Machine-learning estimates, not calculations

ML-estimated r²SCAN+rVV10 predicts that TaN(10-11) (P-6m2) grown on cubic LuMg(100) has a work of interfacial separation of 3.47 J/m^2.
ML-estimated r²SCAN+rVV10 predicts that P213 CoSi(100) on Pm-3m FeNi3(111) has a work of interfacial separation of 4.08 J/m^2.
ML-estimated r²SCAN+rVV10 predicts that tetragonal Cu2ZnSnSe4(100) grown on cubic SrTiO3(100) has a work of interfacial separation of 0.38 J/m^2.
ML-estimated r²SCAN+rVV10 predicts that cubic Nb3Pt(111) grown on cubic C(111) (remark: this method failed a lab check: work of separation) has a work of interfacial separation of 5.39 J/m^2.
ML-estimated r²SCAN+rVV10 predicts that cubic PrCd(110) grown on orthorhombic CuTe(001) has a work of interfacial separation of 1.34 J/m^2.
ML-estimated r²SCAN+rVV10 predicts that tetragonal Ta2Ni(211) grown on tetragonal LaCuOSe(100) (remark: this method failed a lab check: work of separation) has a work of interfacial separation of 2.44 J/m^2.
ML-estimated r²SCAN+rVV10 predicts that hexagonal NbB2(10-11) grown on cubic Mg3NF3(100) (remark: this method failed a lab check: work of separation) has a work of interfacial separation of 1.09 J/m^2.
ML-estimated r²SCAN+rVV10 predicts that cubic Al(110) grown on hexagonal Nb2GaC(0001) has a work of interfacial separation of 3.85 J/m^2.
ML-estimated r²SCAN+rVV10 predicts that P63/mmc Mg(0001) on Cmce KO(111) (remark: this method failed a lab check: work of separation) has a work of interfacial separation of 0.26 J/m^2.
ML-estimated r²SCAN+rVV10 predicts that orthorhombic Cu3Sn(100) grown on orthorhombic BaSiO3(001) (remark: this method failed a lab check: work of separation) has a work of interfacial separation of 0.74 J/m^2.
ML-estimated r²SCAN+rVV10 predicts that the TiSi2(111) (C54 structure)–Pd(111) interface (remark: this method has passed no lab check, and failed one on pairs that react) has a work of separation (WoS) of 3.97 J/m^2.
ML-estimated r²SCAN+rVV10 predicts that P6/mmm ZrB2(10-11) on R-3m KPrTe2(0001) (remark: this method failed a lab check: work of separation) has a work of interfacial separation of 0.45 J/m^2.
ML-estimated r²SCAN+rVV10 gives P42/mmc PtS(110) on Fddd RuAl2(111) a work of interfacial separation of 2.61 J/m^2.
ML-estimated r²SCAN+rVV10 predicts that cubic Au(111) grown on hexagonal VB2(10-12) has a work of interfacial separation of 2.99 J/m^2.
ML-estimated r²SCAN+rVV10 gives rhombohedral RbSmO2(0001) grown on cubic ZrO2(111) a work of interfacial separation of 0.36 J/m^2.
ML-estimated r²SCAN+rVV10 gives cubic TbHg(100) grown on cubic CoSi2(111) a work of interfacial separation of 3.25 J/m^2.
ML-estimated r²SCAN+rVV10 predicts that cubic Ni(110) grown on cubic InP(100) (remark: this method failed a lab check: work of separation) has a work of interfacial separation of 3.14 J/m^2.
ML-estimated r²SCAN+rVV10 gives Pm-3m ErMg(100) on P-31m Ta2N(0001) a work of interfacial separation of 3.83 J/m^2.
ML-estimated r²SCAN+rVV10 gives cubic SrHg(110) grown on cubic ZrRu(111) a work of interfacial separation of 2.32 J/m^2.
ML-estimated r²SCAN+rVV10 predicts that cubic GdSb(100) grown on orthorhombic V3B4(001) has a work of interfacial separation of 2.77 J/m^2.
ML-estimated r²SCAN+rVV10 gives cubic BaNbO3(100) grown on cubic V3Sn(110) a work of interfacial separation of 3.89 J/m^2.
ML-estimated r²SCAN+rVV10 predicts that cubic YRh2(111) grown on trigonal SrMg2Sb2(0001) (remark: this method failed a lab check: work of separation) has a work of interfacial separation of 2.3 J/m^2.
ML-estimated r²SCAN+rVV10 predicts that hexagonal Pm(0001) grown on hexagonal ThNi2(10-10) has a work of interfacial separation of 3.42 J/m^2.
ML-estimated r²SCAN+rVV10 predicts that P63/mmc Nb2AlC(0001) on Fm-3m LaTe(100) has a work of interfacial separation of 2.11 J/m^2.
ML-estimated r²SCAN+rVV10 predicts that cubic KZnF3(100) grown on cubic CsAu(100) has a work of interfacial separation of 0.82 J/m^2.
ML-estimated r²SCAN+rVV10 gives orthorhombic Ca3VN3(010) grown on cubic ZnTe(111)A a work of interfacial separation of 0.85 J/m^2.
ML-estimated r²SCAN+rVV10 predicts that hexagonal Ta2AlC(0001) grown on cubic ZrW2(111) has a work of interfacial separation of 6.7 J/m^2.
ML-estimated r²SCAN+rVV10 predicts that tetragonal YB4(100) grown on hexagonal YGa2(0001) has a work of interfacial separation of 2.75 J/m^2.
ML-estimated r²SCAN+rVV10 predicts that I4/mcm Zr2Si(001) on Pnma PbBr2(100) (remark: this method failed a lab check: work of separation) has a work of interfacial separation of 2.11 J/m^2.
ML-estimated r²SCAN+rVV10 gives the CoSi2(110) (fluorite structure)–Ag(001) interface (remark: this method has passed no lab check, and failed one on pairs that react) a work of separation (WoS) of 2.28 J/m^2.
ML-estimated r²SCAN+rVV10 predicts that monoclinic Pd7Se2(001) grown on tetragonal MoO2(001) has a work of interfacial separation of 1.53 J/m^2.
ML-estimated r²SCAN+rVV10 gives Im-3m Ta(110) on P4/nmm LaOF(100) (remark: this method failed a lab check: work of separation) a work of interfacial separation of 1.38 J/m^2.